Estimated by a model fitted to DFT

Formula  Theory  Remark  Work of separation [J/m²]
W5Si3 (100) on top of TaAs (001)  ML-predicted r2SCAN+rVV10  -  4.66
Ti3AlC (111) on top of ScPt3 (111)  ML-predicted r2SCAN+rVV10  -  5.16
PrHg (110) on top of Mg2Ge (110)  ML-predicted r2SCAN+rVV10  this method failed a lab check: work of separation  1.55
Mo2GaC (10-10) on top of Co2MnSn (110)  ML-predicted r2SCAN+rVV10  -  2.38
I4/mmm MoSi2(101) on Fm-3m PbS(100)  ML-predicted r2SCAN+rVV10  this method failed a lab check: work of separation  1.3
TaMoN (001) on top of Hf3AlN (001)  ML-predicted r2SCAN+rVV10  -  2.7
LiBr (100) on top of Gd3NbO7 (010)  ML-predicted r2SCAN+rVV10  -  0.67
Sc2C (01-11) on top of Bi (01-12)  ML-predicted r2SCAN+rVV10  -  1.79
NiSb2 (101) on top of InTe (110)  ML-predicted r2SCAN+rVV10  -  0.87
Im-3m Li(100) on P-3m1 ZrTe2(0001)  ML-predicted r2SCAN+rVV10  -  1.52
MoC (11-20) on top of CoSn (20-21)  ML-predicted r2SCAN+rVV10  -  3.33
KInTe2 (110) on top of tetragonal PbTiO3 (100)  ML-predicted r2SCAN+rVV10  -  0.53